Calculated results with some random noise added

{"compound": "SiC", "system": "Sn(i)(+2), 3C", "method": "approximate HSE06", "remark": "The final single points moved r2SCAN's barrier by +0.29 eV, so it depends on the k-points, or on which electronic state a run finds; In r2SCAN another form that isn't compact lies up to 0.3 eV below the one that the barrier counts from; At the lowest form or the saddle a carrier is only weakly bound, and spreads over much of the supercell; At the highest saddle the closed shell isn't the lowest electronic state", "hopping barrier for long-range diffusion (in all three dimensions) [eV]": 3.82}
{"compound": "bixbyite In2O3", "system": "Ru in interstitial configuration in charge state +4, unpaired electrons: 2", "method": "approximate r2SCAN", "remark": "The lowest form's or the saddle's largest moves, in the smaller cell and then in HSE06, add up to over 0.8 Å, so HSE06's value is less sure", "rate-limiting migration barrier (in all three dimensions) [eV]": 2.11}
{"compound": "hexagonal La2O3", "system": "Ca substituting La and migrating via a La vacancy with charge -4", "method": "approximate r2SCAN", "remark": "The guest and the vacancy have formal charges of one sign, so they may repel, and be kept together only by the definition", "migration barrier (within the (0 0 1) plane) [eV]": 1.73}
{"compound": "Y3Al5O12", "system": "interstitial Fe with charge +3, garnet, unpaired electrons: 5", "method": "approximate r2SCAN", "migration barrier (in all three dimensions) [eV]": 1.22}
{"compound": "BN", "space_group": "F-43m", "system": "interstitial Fe atoms, q = +2, zinc-blende", "method": "approximate HSE06", "remark": "At the highest saddle the closed shell isn't the lowest electronic state", "activation energy for migration (in all three dimensions) [eV]": 3.59}
{"compound": "Sc2O3", "system": "Co interstitial with charge +3, bixbyite", "method": "approximate r2SCAN", "remark": "r2SCAN's barrier changed by -0.30 eV from the smaller supercell to the larger, so it may not be converged in the cell's size; At the highest saddle the closed shell isn't the lowest electronic state; If the spin changes on the way, to 2 unpaired electrons, the barrier in r2SCAN in the smaller cell could be as low as 2.16 eV; If the spin changes on the way, to 4 unpaired electrons, the barrier in r2SCAN could be as low as 2.07 eV; If the spin changes on the way, to 4 unpaired electrons, the barrier in HSE06 could be as low as 1.94 eV", "migration energy (in all three dimensions) [eV]": 3.14}
{"compound": "Ag", "space_group": "Fm-3m", "system": "Mg migration by the vacancy mechanism, fcc, on Ag's site, paired with a vacancy of Ag", "method": "approximate r2SCAN", "long-range migration barrier (in all three dimensions) [eV]": 0.56}
{"compound": "β-Si3N4", "system": "interstitial Ag atoms with charge +1", "method": "approximate r2SCAN", "migration barrier (along [0 0 1]) [eV]": 0.15}